Surrogate-model predictions

Pnnm CrB4(001) grown on R-3m Ba3P2O8(0001) | surrogate r2SCAN+rVV10 (remark: this method failed a lab check: work of separation) | separation work 0.79 J m⁻²
F-43m YNiBi(110) on P3121 BeF2(10-11) | surrogate r2SCAN+rVV10 | separation work 0.99 J m⁻²
R-3m LiPb(11-20) grown on R-3m Bi4Te3(10-11) | surrogate r2SCAN+rVV10 (remark: this method failed a lab check: work of separation) | separation work 0.72 J m⁻²
Im-3m V(110) grown on Pnma CaZrO3(100) | surrogate r2SCAN+rVV10 (remark: this method failed a lab check: work of separation) | separation work 2.56 J m⁻²
Fm-3m LaMg3(111) grown on Fd-3m YIr2(111) | surrogate r2SCAN+rVV10 | separation work 3.78 J m⁻²
P6/mmm AlB2(10-11) on Cmc21 BaZnF4(010) | surrogate r2SCAN+rVV10 (remark: this method failed a lab check: work of separation) | separation work 0.81 J m⁻²
Im-3m Cr(111) grown on R-3m NaInSe2(01-12) | surrogate r2SCAN+rVV10 (remark: this method failed a lab check: work of separation) | separation work 1.96 J m⁻²
Al3Sc(111) coating on Ti-terminated 211 MAX-type Ti2GaC(0001) | surrogate r2SCAN+rVV10 (remark: this method has passed no lab check, and failed one on pairs that react) | ideal work of separation (W_sep) 3.68 J m⁻²
Fd-3m PrPt2(110) grown on Pnma ZrGe(110) | surrogate r2SCAN+rVV10 | separation work 3.27 J m⁻²
P63/mmc Ti(10-10) grown on P-6m2 TaN(10-10) | surrogate r2SCAN+rVV10 | separation work 4.33 J m⁻²
P63/mmc Mg(0001) grown on P-421c Pd4Se(001) | surrogate r2SCAN+rVV10 | separation work 3.35 J m⁻²
I4/mcm Cr5B3(112) grown on Pnnm Bi2O2S(110) | surrogate r2SCAN+rVV10 (remark: this method failed a lab check: work of separation) | separation work 2.76 J m⁻²